Surrogate-model predictions

P63/mmc Zr(0001) on Pm-3m PdCu3(100) by estimated r2SCAN+rVV10 => work of separation 4.12 J/m²
I41/amd YSi2(001) on Im-3m K(100) by estimated r2SCAN+rVV10 => work of separation 1.11 J/m²